Learned estimates of DFT results for known or invented materials.

## Sr2ZrO4 [I4/mmm]
ML-DFT (r2SCAN) results
conduction-band effective mass: 0.58 m0

## MoSrF6 [R-3, no. 148]
ML-r2SCAN+U results
conduction-band effective mass: 20.0 m0

## AuYSrSe3 [P21/m, no. 11]
ML-r2SCAN+rVV10 results
conduction-band effective mass: 0.32 m0

## InPt2Hf2Sb [P1, no. 1]
ML-DFT (r2SCAN) results
conduction-band effective mass: 0.86 m0

## Ca2AgScO3Se [P4/nmm]
ML-DFT (r2SCAN) results
conduction-band effective mass: 0.39 m0

## ZnMgGeSe4 [I-4, no. 82]
ML-r2SCAN+rVV10 results
conduction-band effective mass: 0.44 m0

## Ti2MnS4 [I41/a, no. 88]
ML-r2SCAN+U results
conduction-band effective mass: 1.16 m0

## CoBa2SbO6 [P21/c, no. 14]
ML-r2SCAN+U results
conduction-band effective mass: 18.6 m0

## Na2CaO4 [R-3c, no. 167]
ML-r2SCAN+rVV10 results
conduction-band effective mass: 0.95 m0

## MoCu2Tl4Na2F24 [Cmc21, no. 36]
ML-DFT (r2SCAN) results
conduction-band effective mass: 1.24 m0

## H26C22BrN5O3 [P21]
ML-r2SCAN+rVV10 results
conduction-band effective mass: 10.9 m0

## PbSe3 [P21/m]
ML-r2SCAN+rVV10 results
conduction-band effective mass: 0.224 m0

## FrAgPtF6 [P312]
ML-DFT (r2SCAN) results
conduction-band effective mass: 8.5 m0

## RhHgNaF6 [P-31c, no. 163]
ML-DFT (r2SCAN) results
conduction-band effective mass: 0.86 m0

## Mg5SrCl12 [C2/m, no. 12]
ML-r2SCAN+rVV10 results
conduction-band effective mass: 0.44 m0

## CuV5TlHfS9 [Fd-3m, no. 227]
ML-r2SCAN+rVV10 results
conduction-band effective mass: 2.57 m0